Na2LaCeS4 (P2/m); ML-r²SCAN+rVV10 shifted to the HSE06 gap; direct absorption onset at α = 10 μm⁻¹: 5.35 eV
Ga₂F₃ (C2/m, #12); ML-r²SCAN shifted to the HSE06 gap; direct absorption onset at α = 10 μm⁻¹: 3.52 eV
Ag2ZnGeCa2Se2 (C2); ML-r²SCAN+rVV10 shifted to the HSE06 gap; direct absorption onset at α = 10 μm⁻¹: 1.77 eV
Mn₂ZnMoO₆ (P2₁/c, #14); ML-r²SCAN+U shifted to the HSE06 gap; direct absorption onset at α = 10 μm⁻¹: 2.67 eV
Cs2Na4Zn2O5 (P42/mnm); ML-r²SCAN+rVV10 shifted to the HSE06 gap; direct absorption onset at α = 10 μm⁻¹: 4.23 eV
La3CuGeTe7 (P63); ML-r²SCAN+rVV10 shifted to the HSE06 gap; direct absorption onset at α = 10 μm⁻¹: 2.08 eV
LiCdPS₄ (I4̄, #82); ML-r²SCAN+rVV10 shifted to the HSE06 gap; direct absorption onset at α = 10 μm⁻¹: 4.56 eV
KReCl₄ (Pbca, #61); ML-r²SCAN+rVV10 shifted to the HSE06 gap; direct absorption onset at α = 10 μm⁻¹: 2.49 eV
Cd₂Nb₂O₇ (Cmc2₁, #36); ML-r²SCAN shifted to the HSE06 gap; direct absorption onset at α = 10 μm⁻¹: 4.74 eV
Rb₃Mg₂PaO₆ (C2/m, #12); ML-r²SCAN shifted to the HSE06 gap; direct absorption onset at α = 10 μm⁻¹: 5.86 eV
Sn₂GeO₄ (P2₁/c, #14); ML-r²SCAN shifted to the HSE06 gap; direct absorption onset at α = 10 μm⁻¹: 3.70 eV
SrInSiH (P3m1, #156); ML-r²SCAN shifted to the HSE06 gap; direct absorption onset at α = 10 μm⁻¹: 1.87 eV